Properties predicted by machine learning for possibly hypothetical materials

Formula  Functional  Remark  Schottky barrier height for electrons [eV]
TiNi₂Ga in contact with Ga₂AsP(001)  ML-r²SCAN with HSE06 band edges  this method failed a lab check  0.89